The following values are all machine-learning estimates of the named functional's results, rather than calculations or measurements. Some random noise has been added.

This section concerns the Zn-on-Si substitution at the interface of PtIn2 on Si(111) (remark: an idealized interface), whose segregation energy (final minus initial energy as the dopant leaves the semiconductor interior for the best interface site) in ML-r2SCAN is -2.01 eV.
With exchange and correlation described by ML-r2SCAN, the best-site segregation energy for C on the Si sublattice at the interface of Si(110) with an overlayer of Au2Ga (remark: an idealized interface) is -0.67 eV.
With exchange and correlation described by ML-HSE06, the complex binding energy (sum of the two neutral formation energies minus that of the neutral pair) for interstitial Au adjacent to Se at a site normally held by Si in SiGe, ordered as zinc blende (the real alloy is random) is 1.4 eV.
In the case of the Ga(010)/WSi-ended W5Si3(110) (W5Si3 structure) junction incorporating a sheet density of 3.0e14 Zr atoms per cm² (remark: not checked against measurements), the work of separation from ML-r2SCAN is 2.87 J/m2.
Based on ML-r2SCAN, the segregation energy (minimum dopant energy over interface sites minus its energy within the semiconductor) for Zn substituting for Si at the SiGe(001) face beneath a layer of Nb5Si3 (remark: an idealized interface) is estimated at -1.1 eV.
Estimated complex binding energy (sum of the two neutral formation energies minus that of the neutral pair) for the 1NN complex of N substituting for C with one Br atom in place of a host C atom in 3C-SiC (ML-HSE06): about 1.45 eV.
The ML-HSE06 number for the full dissociation energy (cost of separating the cluster into a vacancy and individual dopants, all neutral) of a vacancy with one Te and one C on neighbouring lattice sites in Ge (Fd-3m) is 2.53 eV.
Note that the ML-r2SCAN minimum segregation energy (interface minus semiconductor interior, at the most favourable site) for interstitial N at the buried interface of amorphous Ta0.9Nb0.1O2.5-covered Si(001) (remark: an idealized interface; a learned potential made the glass) is about -0.49 eV.
Entry for a pair of adjacent defects in zinc-blende InP comprising an interstitial C atom and one S atom in an interstitial position: ML-HSE06 pairing energy (isolated neutral defects minus neutral pair, positive if bound) = 1.2 eV.
System: the Cr interstitial at the plane of contact between HfGe2 and Si(001) (remark: an idealized interface); functional: ML-r2SCAN; segregation energy: about -1.5 eV.
Estimated interface segregation energy (referenced to the dopant inside the semiconductor, negative if the best interface site attracts it) for Ru at an interstitial site at the interface between WSi2 (MoSi2 type) and SiGe(110) (remark: an idealized interface) (ML-r2SCAN): -2.23 eV.
For the 1NN complex of a substitutional Y atom with a monovacancy in silicon, the neutral-pair binding energy (positive when the pair is more stable than its separate neutral parts) at the ML-HSE06 level of theory is 3.6 eV.
For a system consisting of substitutional Cl on the O site immediately neighbouring one Te atom in place of a host O atom in cuprite Cu2O, the ML-HSE06 neutral-state binding energy is about 0.53 eV.
Modelling the C-on-O substitution adjacent to one Cu atom in place of a host Y atom in bixbyite Y2O3 with ML-HSE06, one finds that the neutral complex binding energy is 3.2 eV.
